compound & space group & method & refractive index in the long-wavelength limit \\
\hline
RbAgCeCl6 & P-31c & ML-r2SCAN+rVV10 shifted to the HSE06 gap & 1.82 \\
KF3 & Pnma, orthorhombic & ML-r2SCAN+rVV10 shifted to the HSE06 gap & 1.65 \\
MgCa2As2 & R-3m, rhombohedral & ML-r2SCAN+rVV10 shifted to the HSE06 gap & 2.80 \\
K2TlF3 & C2/m, monoclinic & ML-r2SCAN shifted to the HSE06 gap & 1.62 \\